## MnBeP [P4/nmm], interstitial Mn, in the growth that favours it most
ML-r2SCAN with HSE06 band edges results
remark: further charges may be stable
ΔHf (EF = E_VBM + Eg/2): 2.83 eV

## CdGa7AsSeS9 [C2, monoclinic], C_As defect, in the growth environment that most promotes this defect
ML-r2SCAN+rVV10 with HSE06 band edges results
remark: further charges may be stable
ΔHf (EF = E_VBM + Eg/2): 1.67 eV

## SbPS [Pnma, orthorhombic], Co_i defect, in the growth environment that most promotes this defect
ML-r2SCAN with HSE06 band edges results
remark: further charges may be stable
ΔHf (EF = E_VBM + Eg/2): 1.79 eV

## AlTaWO7 [P21], interstitial Al, in the growth that favours it most
ML-r2SCAN with HSE06 band edges results
remark: further charges may be stable
ΔHf (EF = E_VBM + Eg/2): -2.02 eV

## Ba2BeOF4 [R3, rhombohedral], Cl_F defect, in the growth environment that most promotes this defect
ML-r2SCAN with HSE06 band edges results
remark: further charges may be stable
ΔHf (EF = E_VBM + Eg/2): 1.17 eV

## YScO3 [P63cm], Y vacancy, in the growth that favours it most
ML-r2SCAN with HSE06 band edges results
remark: further charges may be stable
ΔHf (EF = E_VBM + Eg/2): 3.50 eV

## Ba3SnO4 [Pmn21, orthorhombic], H_i defect
an ML model of the study of a defect (r2SCAN, against HSE06's band edges) results
remark: further charges may be stable
defect formation energy at mid-gap under the most favorable growth conditions: 0.68 eV

## Bi3SbO6 [Ia-3, cubic], N_O defect, in the growth environment that most promotes this defect
ML-r2SCAN with HSE06 band edges results
remark: further charges may be stable
ΔHf (EF = E_VBM + Eg/2): 2.21 eV

## Bi6HfO8(PO4)2 [C2, monoclinic], Ba_Bi defect, in the growth environment that most promotes this defect
ML-r2SCAN with HSE06 band edges results
remark: further charges may be stable
ΔHf (EF = E_VBM + Eg/2): 0.51 eV

## Be2GeSiAs4 [I-4, tetragonal], Li_Be defect, in the growth environment that most promotes this defect
ML-r2SCAN with HSE06 band edges results
remark: further charges may be stable
ΔHf (EF = E_VBM + Eg/2): 0.64 eV

## W18MoNS34 [P3m1, trigonal], N_W defect, in the growth environment that most promotes this defect
ML-r2SCAN with HSE06 band edges results
remark: further charges may be stable
ΔHf (EF = E_VBM + Eg/2): 4.36 eV

## antifluorite beryllium carbide, H_i defect
an ML model of the study of a defect (r2SCAN, against HSE06's band edges) results
remark: further charges may be stable
defect formation energy at mid-gap under the most favorable growth conditions: 3.20 eV

## Cd3TeS2 [Cc, monoclinic], Te_S defect, in the growth environment that most promotes this defect
ML-r2SCAN with HSE06 band edges results
remark: further charges may be stable
ΔHf (EF = E_VBM + Eg/2): 0.02 eV

## iron diselenide [Pnnm, orthorhombic], O_Se defect, in the growth environment that most promotes this defect
ML-r2SCAN with HSE06 band edges results
remark: further charges may be stable
ΔHf (EF = E_VBM + Eg/2): 2.89 eV

## ScBi3Se6 [P21/m, monoclinic], H_i defect, in the growth environment that most promotes this defect
ML-r2SCAN+rVV10 with HSE06 band edges results
remark: further charges may be stable
ΔHf (EF = E_VBM + Eg/2): 1.34 eV

## Ba4Sn3O10 [I4/mmm, tetragonal], N_O defect, in the growth environment that most promotes this defect
ML-r2SCAN with HSE06 band edges results
remark: further charges may be stable
ΔHf (EF = E_VBM + Eg/2): 2.82 eV

## HfS3 [Cmcm], N on S's site, in the growth that favours it most
ML-r2SCAN+rVV10 with HSE06 band edges results
remark: further charges may be stable
ΔHf (EF = E_VBM + Eg/2): 2.61 eV

## BiGaSe3 [P21/m, monoclinic], Sb_Se defect, in the growth environment that most promotes this defect
ML-r2SCAN+rVV10 with HSE06 band edges results
remark: further charges may be stable
ΔHf (EF = E_VBM + Eg/2): 0.87 eV

## indium oxide [Pccn, orthorhombic], Ca_In defect, in the growth environment that most promotes this defect
ML-r2SCAN with HSE06 band edges results
remark: further charges may be stable
ΔHf (EF = E_VBM + Eg/2): 1.78 eV

## Cu2Al2Te3S [C2, monoclinic], N_Te defect, in the growth environment that most promotes this defect
ML-r2SCAN+rVV10 with HSE06 band edges results
remark: further charges may be stable
ΔHf (EF = E_VBM + Eg/2): 2.23 eV

## Ti2SeO3 [C2/m, monoclinic], Va_Se defect, in the growth environment that most promotes this defect
ML-r2SCAN+rVV10 with HSE06 band edges results
remark: further charges may be stable
ΔHf (EF = E_VBM + Eg/2): 0.48 eV

## Be2SnPtP4 [I-4], Sn on Be's site, in the growth that favours it most
ML-r2SCAN with HSE06 band edges results
remark: further charges may be stable
ΔHf (EF = E_VBM + Eg/2): 1.39 eV

## Ca2SnGeP4 [I-4], Ca on Sn's site, in the growth that favours it most
ML-r2SCAN with HSE06 band edges results
remark: further charges may be stable
ΔHf (EF = E_VBM + Eg/2): 2.06 eV

## HgBe2SeS2 [Cmc21], S vacancy, in the growth that favours it most
ML-r2SCAN+rVV10 with HSE06 band edges results
remark: further charges may be stable
ΔHf (EF = E_VBM + Eg/2): 1.65 eV